Machine-learning estimates, not calculations

At the ML-predicted r2SCAN+rVV10 level, Rb2HgO2 (001)/BaS (100) shows an interfacial work of separation of 0.25 J m⁻².
At the ML-predicted r2SCAN+rVV10 level, TiB2 (10-11)/TaNi3 (001) shows an interfacial work of separation of 4.62 J m⁻².
According to ML-predicted r2SCAN+rVV10, P63/mmc Be(0001) on I-42m V3S(110) has an interfacial work of separation of 3 J m⁻².
According to ML-predicted r2SCAN+rVV10, WC (10-11)/Zn (0001) has an interfacial work of separation of 2.8 J m⁻².
According to ML-predicted r2SCAN+rVV10, RbF (100)/Rb2O (111) has an interfacial work of separation of 0.29 J m⁻².
At the ML-predicted r2SCAN+rVV10 level, InP (111)B/BaAgSb (0001) shows an interfacial work of separation of 1.15 J m⁻².
According to ML-predicted r2SCAN+rVV10, Hf (0001)/baddeleyite-structured ZrO2 (111) (remark: this method failed a lab check: a work of adhesion's change between two substrates) has an interfacial work of separation of 2.37 J m⁻².
According to ML-predicted r2SCAN+rVV10, ZrTe2 (0001)/rhombohedral GeTe (11-20) (remark: this method failed a lab check: work of separation) has an interfacial work of separation of 0.32 J m⁻².
At the ML-predicted r2SCAN+rVV10 level, Sr(001) on Pd2Si(10−11) (Fe2P structure) (remark: this method has passed no lab check, and failed one on pairs that react) shows an interfacial work of separation of 2.04 J m⁻².
At the ML-predicted r2SCAN+rVV10 level, P63/mmc Ti3Al(10-10) on I-4 Zr3Te(100) shows an interfacial work of separation of 3.13 J m⁻².
At the ML-predicted r2SCAN+rVV10 level, DyH2 (111)/Li (110) shows an interfacial work of separation of 0.98 J m⁻².
At the ML-predicted r2SCAN+rVV10 level, ScTe (10-10)/Ga2Te5 (100) (remark: this method failed a lab check: work of separation) shows an interfacial work of separation of 0.29 J m⁻².
At the ML-predicted r2SCAN+rVV10 level, SrMg (110)/Ta3B2 (111) shows an interfacial work of separation of 2.44 J m⁻².
According to ML-predicted r2SCAN+rVV10, NdB6 (111)/MoN (11-20) has an interfacial work of separation of 2.75 J m⁻².
According to ML-predicted r2SCAN+rVV10, NbAs (101)/TaRu (110) has an interfacial work of separation of 3.81 J m⁻².
According to ML-predicted r2SCAN+rVV10, Ti (0001)/LuNbO4 (110) (remark: this method failed a lab check: work of separation) has an interfacial work of separation of 2.17 J m⁻².